Machine-learning estimates, not calculations

crystal & functional & remark & work per unit area to separate the interface into two free surfaces [J m⁻²] \\
\hline
orthorhombic BiF3(100)/orthorhombic BaCu2Se2(101) interface & ML-estimated r2SCAN+rVV10 & - & 1.1 \\
hexagonal NbN(10-12)/tetragonal XeF2(101) interface & ML-estimated r2SCAN+rVV10 & this method failed a lab check: work of separation & 4.6 \\